Estimates from a network trained on simulations (not first-principles results).

1L-Sb<sub>2</sub>Te<sub>3</sub> supported on tungsten disilicide (110); ML-r2SCAN+rVV10; unrelaxed work of separation: 1.38 J/m²
1L-PdSe<sub>2</sub> supported on Td-WTe<sub>2</sub>; ML-r2SCAN+rVV10; unrelaxed work of separation: 0.28 J/m²